Rough figures, taken from calculations and perturbed at random

crystal & system & method & binding energy of the complex formed via As_N(0) + H_i(-1) → As_N–H_i(-1) [eV] \\
\hline
alpha-GaN & nearest-neighbor pair of interstitial hydrogen and arsenic replacing a nitrogen atom & approximate HSE06 & 0.34 \\